Neural-network predictions for real and hypothetical materials:

Ni3RuAl4 (space group P4/mmm) by ML-r2SCAN => volume-specific absorption cross-section σ_abs/V of a small sphere in H₂O (700–1350 nm) 6.82 μm²/μm³
RuZnAl₂Y₆ (space group Pbcn) by ML-r2SCAN => volume-specific absorption cross-section σ_abs/V of a small sphere in H₂O (700–1350 nm) 5.39 μm²/μm³
La6GeN3F2 (space group C2/m) by ML-r2SCAN => volume-specific absorption cross-section σ_abs/V of a small sphere in H₂O (700–1350 nm) 12.4 μm²/μm³
Sc₁₀Ba₂CN₃O₉ (space group I4̄3m) by ML-r2SCAN => volume-specific absorption cross-section σ_abs/V of a small sphere in H₂O (700–1350 nm) 18.7 μm²/μm³
MgNi₅Nb₆ (space group Immm) by ML-r2SCAN => volume-specific absorption cross-section σ_abs/V of a small sphere in H₂O (700–1350 nm) 4.01 μm²/μm³
Ca3Sc3Al8Zn8Ru2 (space group R3m) by ML-r2SCAN => volume-specific absorption cross-section σ_abs/V of a small sphere in H₂O (700–1350 nm) 4.67 μm²/μm³
Sr15In (space group P-6m2) by ML-r2SCAN => volume-specific absorption cross-section σ_abs/V of a small sphere in H₂O (700–1350 nm) 7.62 μm²/μm³
PbFeMn (space group F4̄3m) by ML-r2SCAN => volume-specific absorption cross-section σ_abs/V of a small sphere in H₂O (700–1350 nm) 5.97 μm²/μm³
Au₅Pt₁₀Y₃Ca₁₈ (space group Cmmm) by ML-r2SCAN => volume-specific absorption cross-section σ_abs/V of a small sphere in H₂O (700–1350 nm) 5.81 μm²/μm³
AgBaGe (space group P2/m) by ML-r2SCAN => volume-specific absorption cross-section σ_abs/V of a small sphere in H₂O (700–1350 nm) 6.95 μm²/μm³
SnW₃ (space group Pm3̄n) by ML-r2SCAN => volume-specific absorption cross-section σ_abs/V of a small sphere in H₂O (700–1350 nm) 4.66 μm²/μm³
ordered TbSb₀.₈P₁.₂Pt₂ (space group Pmmm) by ML-r2SCAN => volume-specific absorption cross-section σ_abs/V of a small sphere in H₂O (700–1350 nm) 5.57 μm²/μm³
La2AsP (space group P63/mmc) by ML-r2SCAN => volume-specific absorption cross-section σ_abs/V of a small sphere in H₂O (700–1350 nm) 4.18 μm²/μm³
Sr24Mn2Ge6Pd5Pt4 (space group P4mm) by ML-r2SCAN => volume-specific absorption cross-section σ_abs/V of a small sphere in H₂O (700–1350 nm) 6.11 μm²/μm³
Ag₂Sr₄Cs₅F₁₂ (space group Cmce) by ML-r2SCAN => volume-specific absorption cross-section σ_abs/V of a small sphere in H₂O (700–1350 nm) 5.56 μm²/μm³
RuSn₄Al₇La₃Sr₄ (space group Pmm2) by ML-r2SCAN => volume-specific absorption cross-section σ_abs/V of a small sphere in H₂O (700–1350 nm) 4.95 μm²/μm³
ZnPtSc₂ (space group Fm3̄m) by ML-r2SCAN => volume-specific absorption cross-section σ_abs/V of a small sphere in H₂O (700–1350 nm) 8.31 μm²/μm³
CaCu6Pt6 (space group Immm) by ML-r2SCAN => volume-specific absorption cross-section σ_abs/V of a small sphere in H₂O (700–1350 nm) 4.67 μm²/μm³
K2Ag (space group Fmm2) by ML-r2SCAN => volume-specific absorption cross-section σ_abs/V of a small sphere in H₂O (700–1350 nm) 10.2 μm²/μm³
Pd₆InZn₉Al₂Se (space group Fm3̄) by ML-r2SCAN => volume-specific absorption cross-section σ_abs/V of a small sphere in H₂O (700–1350 nm) 4.93 μm²/μm³
SrLa2MgAg (space group P4/mmm) by ML-r2SCAN => volume-specific absorption cross-section σ_abs/V of a small sphere in H₂O (700–1350 nm) 5.94 μm²/μm³
Rh₇Pd₂₄CoIn₃₂La₁₆ (space group Cm) by ML-r2SCAN => volume-specific absorption cross-section σ_abs/V of a small sphere in H₂O (700–1350 nm) 5.46 μm²/μm³
RhRu₂Mn (space group P4/mmm) by ML-r2SCAN => volume-specific absorption cross-section σ_abs/V of a small sphere in H₂O (700–1350 nm) 2.29 μm²/μm³
AuWIr₃Ag₂Ta₂La (space group P4/nmm) by ML-r2SCAN => volume-specific absorption cross-section σ_abs/V of a small sphere in H₂O (700–1350 nm) 4.67 μm²/μm³
LaPdAu2 (space group I-4m2) by ML-r2SCAN => volume-specific absorption cross-section σ_abs/V of a small sphere in H₂O (700–1350 nm) 6.62 μm²/μm³
La2AlPt3Ga4 (space group P-4m2) by ML-r2SCAN => volume-specific absorption cross-section σ_abs/V of a small sphere in H₂O (700–1350 nm) 6.08 μm²/μm³
Ni₂₁Zn₁₄Al₇Mg₄Ba (space group P3̄m1) by ML-r2SCAN => volume-specific absorption cross-section σ_abs/V of a small sphere in H₂O (700–1350 nm) 5.08 μm²/μm³
BaGa2Rh9 (space group R-3m) by ML-r2SCAN => volume-specific absorption cross-section σ_abs/V of a small sphere in H₂O (700–1350 nm) 3.19 μm²/μm³
Ni₇VAs₂ (space group I4₁/amd) by ML-r2SCAN => volume-specific absorption cross-section σ_abs/V of a small sphere in H₂O (700–1350 nm) 3.12 μm²/μm³
Nb₂WHfC₄ (space group P2/m) by ML-r2SCAN => volume-specific absorption cross-section σ_abs/V of a small sphere in H₂O (700–1350 nm) 5.32 μm²/μm³
Ca5ZnInAg11 (space group Pmc21) by ML-r2SCAN => volume-specific absorption cross-section σ_abs/V of a small sphere in H₂O (700–1350 nm) 3.62 μm²/μm³
Y2Ca3In6 (space group Cmmm) by ML-r2SCAN => volume-specific absorption cross-section σ_abs/V of a small sphere in H₂O (700–1350 nm) 5.19 μm²/μm³